Estimated by a model fitted to DFT

Calculations on Ir(111) on LaScO3(001) (orthorhombic perovskite structure) with ML-r²SCAN+rVV10 (remark: this method failed a lab check: a work of adhesion's change between two substrates) yield a separation work of 1.5 J m⁻².
Calculations on Fm-3m ThP(100) on P-3m1 Ba5Ta4O15(0001) with ML-r²SCAN+rVV10 (remark: this method failed a lab check: work of separation) yield an ideal work of separation (W_sep) of 0.6 J m⁻².